Source of all values: a machine-learned model estimating the named method's output, not calculations or measurements. Some random noise has been added.

Q: What is the surrogate r2SCAN work of separation after relaxation for bixbyite-type Y2O3(110) coated with TiN(001), with Cl at 8.8 atoms per nm² at the boundary (remark: not checked against measurements)? A: 0.5 J/m².
System: the Mo interstitial held at a vacancy decorated with two C on adjacent substitutional sites in silicon; functional: surrogate HSE06; attachment energy (one extra neutral interstitial joining a neutral cluster, positive if bound): about 3.3 eV.
Within surrogate r2SCAN, the segregation energy (negative when the best interface site is more stable than a site inside the semiconductor) for an interstitial Ru atom at the TaPd3/Ge(111) interface (remark: an idealized interface) comes to about -2.5 eV.
Going by surrogate HSE06, the total neutral-cluster binding energy for a vacant site bordered by one Sn and three Al in substitutional positions in Ge (Fd-3m) should be 2.1 eV.
According to surrogate r2SCAN, the interface segregation energy (lowest-energy interface site minus semiconductor bulk site) for one Pd atom in an interstitial position located at the Si(001)/Cr boundary (remark: an idealized interface) equals about -1.97 eV.
[surrogate HSE06] The association energy (energy released on pairing, with all species neutral) for the first-neighbour pair formed by the La-on-Ga substitution and the Ag interstitial in Ga2O3 (C2/m) is 0.4 eV.
This section concerns the N vacancy adjacent to one Li atom in place of a host B atom in bulk hexagonal BN, whose defect binding energy (pair and separate parts all uncharged, positive means bound) in surrogate HSE06 is 6.6 eV.
Method: surrogate r2SCAN; property: bulk-to-interface transfer energy (dopant energy at the best interface site minus that in the semiconductor); structure: the LaB6/Si(001) heterointerface hosting the Sn_Si substitutional defect (remark: an idealized interface); value: -0.92 eV.
Note on Co at an interstitial site at the boundary between Si(001) and a film of NbIr (remark: an idealized interface): segregation energy (energy change on moving the dopant from inside the semiconductor to its most stable interface site) with surrogate r2SCAN is about -2.28 eV.
In this work, the interstitial detachment energy (cost of moving the added interstitial far from the cluster, all species neutral) for silicon containing one Nb atom in an interstitial position attached to a cluster of one Be substituted next to a vacancy at the surrogate HSE06 level is 3.1 eV.
